Crystal & Space group & Theory & Result \\
\hline
Be$_{15}$Si$_{15}$Pd$_{16}$Pt$_{2}$Rh$_{16}$ & R3m & ML-r2SCAN & B$_{0}$ 209 GPa \\
AlY$_{2}$LaS$_{6}$ & Cmc2$_{1}$ & ML-HSE06 & ion-clamped dielectric constant 5.4 \\
Hf8AgZn3 & P4/mmm & ML-r2SCAN & B$_{0}$ 119 GPa \\
Co$_{3}$KO$_{6}$ & C2/m & ML-r2SCAN & formation energy -1.3 eV per atom \\